Mg2NbZnGeC14 (P1) / ML-r2SCAN meta-GGA / modulus of elasticity in shear: 71 GPa
amorphous Nb48Al34La18 oxide / ML-r2SCAN meta-GGA (remark: a learned potential made the glass) / static relative permittivity: 17.9